Surrogate-model predictions

crystal; symmetry; system; method; remark; result
monoclinic HfO2; -; O interstitial next to the Na interstitial; surrogate HSE06; -; binding energy (Fermi level at mid-gap) 0.95 eV
4H-SiC; P63mc; one H atom in an interstitial position with a single N atom replacing Si as its nearest neighbour; estimated HSE06; shallow levels aren't counted; +1/0 level, VBM-referenced 1.08 eV
β-Ga2O3; C2/m; complex of Sn substituting for Ga and a N interstitial; ML-estimated HSE06; shallow levels aren't counted; +3/+2 thermodynamic level (from VBM) 0.86 eV
diamond cubic Si; -; Pd occupying one Si site with the Ge_Si substitutional defect as its nearest neighbour; estimated HSE06; shallow levels aren't counted; transition level for +1/0 relative to the VBM 0.32 eV